# Output of a DFT surrogate for real and hypothetical materials

With ML-DFT-r2SCAN, we obtain for the (215) surface of La3Ag4P4O2 [I4/mmm] an E_vac − EF of 3.91 eV.
With ML-r2SCAN+rVV10, we obtain for a (150)-oriented surface of YCd4AsS4 [Immm, No. 71] a valence band maximum below the vacuum level of 5.00 eV.